# Predictions of a model fitted to DFT for possibly hypothetical materials (not simulated directly)

Calculations on La3Pd11Ge4 (space group P63/mmc) with ML-DFT (r2SCAN) yield a worst-axis ρ0λ of 32 ×10⁻¹⁶ Ω m².
Calculations on the Zr-Fe-Ir compound ZrFeIr (space group Imma, no. 74) with ML-DFT (r2SCAN) yield a worst-axis ρ0λ of 19 ×10⁻¹⁶ Ω m².
Calculations on LaRhNi2Ga4 (space group Fmmm) with ML-DFT (r2SCAN) yield a worst-axis ρ0λ of 27 ×10⁻¹⁶ Ω m².
With ML-DFT (r2SCAN), we obtain for BaRhAl4 (space group Pmma) a worst-axis ρ0λ of 31 ×10⁻¹⁶ Ω m².
With ML-DFT (r2SCAN), we obtain for the lanthanum chromium silicide La2Cr3Si (space group R-3m, no. 166) a worst-axis ρ0λ of 38 ×10⁻¹⁶ Ω m².
Calculations on Hf8Mg15Sc4Nb4Pt2 (space group P2/m, no. 10) with ML-DFT (r2SCAN) yield a worst-axis ρ0λ of 43 ×10⁻¹⁶ Ω m².
With ML-DFT (r2SCAN), we obtain for MgZn2InFe6Ni2 (space group P6/mmm, no. 191) a worst-axis ρ0λ of 15 ×10⁻¹⁶ Ω m².
Calculations on the Sr-Ti-Al compound Sr3TiAl8 (space group R3m, no. 160) with ML-DFT (r2SCAN) yield a worst-axis ρ0λ of 27 ×10⁻¹⁶ Ω m².
With ML-DFT (r2SCAN), we obtain for the Nb-Rh-Pd-Pt compound NbRhPdPt (space group I-4m2, no. 119) a worst-axis ρ0λ of 13 ×10⁻¹⁶ Ω m².
Calculations on Y4NiC2Bi (space group P-6m2, no. 187) with ML-DFT (r2SCAN) yield a worst-axis ρ0λ of 220 ×10⁻¹⁶ Ω m².
Calculations on the copper palladium oxide CuPdO2 (space group Pmmm, no. 47) with ML-DFT (r2SCAN) yield a worst-axis ρ0λ of 96 ×10⁻¹⁶ Ω m².
Calculations on Nb2V2Ga4Co (space group P2/m) with ML-DFT (r2SCAN) yield a worst-axis ρ0λ of 32 ×10⁻¹⁶ Ω m².
Calculations on the Ca-La-Pt-Rh compound Ca3La3PtRh2 (space group Pmc21, no. 26) with ML-r2SCAN+rVV10 yield a worst-axis ρ0λ of 42 ×10⁻¹⁶ Ω m².
With ML-DFT (r2SCAN), we obtain for the La-Mg-Zn compound La3Mg7Zn4 (space group C2/m, no. 12) a worst-axis ρ0λ of 31 ×10⁻¹⁶ Ω m².
With ML-DFT (r2SCAN), we obtain for the yttrium gallium silicide Y2GaSi3 (space group P63/mmc, no. 194) a worst-axis ρ0λ of 22 ×10⁻¹⁶ Ω m².
With ML-DFT (r2SCAN), we obtain for SrCeYCuP2O2 (space group R3m, no. 160) a worst-axis ρ0λ of 431 ×10⁻¹⁶ Ω m².
Calculations on the cobalt magnesium arsenide CoMgAs (space group C2/m, no. 12) with ML-DFT (r2SCAN) yield a worst-axis ρ0λ of 59 ×10⁻¹⁶ Ω m².
Calculations on Cu2ZnSbSe4 (space group I-42m, no. 121) with ML-DFT (r2SCAN) yield a worst-axis ρ0λ of 83 ×10⁻¹⁶ Ω m².
With ML-DFT (r2SCAN), we obtain for Ca2Mg2Ga5Pt5W (space group I4/mmm, no. 139) a worst-axis ρ0λ of 32 ×10⁻¹⁶ Ω m².
Calculations on the titanium palladium platinum phosphide Ti2PdPt3P4 (space group P-4m2, no. 115) with ML-DFT (r2SCAN) yield a worst-axis ρ0λ of 41 ×10⁻¹⁶ Ω m².
With ML-r2SCAN+rVV10, we obtain for the titanium niobium silver germanide TiNb5Ag6Ge4 (space group R-3m, no. 166) a worst-axis ρ0λ of 43 ×10⁻¹⁶ Ω m².
With ML-DFT (r2SCAN), we obtain for the Sr-Cu-Bi compound SrCuBi2 (space group R-3m, no. 166) a worst-axis ρ0λ of 75 ×10⁻¹⁶ Ω m².
Calculations on the tantalum tungsten germanide Ta8WGe2 (space group C2/m, no. 12) with ML-DFT (r2SCAN) yield a worst-axis ρ0λ of 24 ×10⁻¹⁶ Ω m².
With ML-r2SCAN+rVV10, we obtain for Y8Si4Sb7Te6C (space group R-3m, no. 166) a worst-axis ρ0λ of 236 ×10⁻¹⁶ Ω m².
With ML-DFT (r2SCAN), we obtain for the Sr-Ag-In-Be compound Sr2AgIn3Be4 (space group P-4m2, no. 115) a worst-axis ρ0λ of 27 ×10⁻¹⁶ Ω m².
With ML-DFT (r2SCAN), we obtain for Mn3V8GaNi21 (space group P4mm) a worst-axis ρ0λ of 52 ×10⁻¹⁶ Ω m².
With ML-DFT (r2SCAN), we obtain for Ni2PdSn8 (space group Cmmm) a worst-axis ρ0λ of 20 ×10⁻¹⁶ Ω m².
With ML-r2SCAN+rVV10, we obtain for Ta12Sn2Se29 (space group P4mm) a worst-axis ρ0λ of 368 ×10⁻¹⁶ Ω m².
With ML-DFT (r2SCAN), we obtain for the Ag-Mg-Al compound AgMg5Al4 (space group Immm, no. 71) a worst-axis ρ0λ of 12 ×10⁻¹⁶ Ω m².
With ML-DFT (r2SCAN), we obtain for the Ti-Mg compound Ti2Mg (space group I4/mmm, no. 139) a worst-axis ρ0λ of 27 ×10⁻¹⁶ Ω m².
With ML-DFT (r2SCAN), we obtain for the calcium aluminum cobalt silicide Ca2AlCo2Si (space group P63/mmc, no. 194) a worst-axis ρ0λ of 64 ×10⁻¹⁶ Ω m².
With ML-DFT (r2SCAN), we obtain for Mg8Pt2Ga (space group C2/m) a worst-axis ρ0λ of 19 ×10⁻¹⁶ Ω m².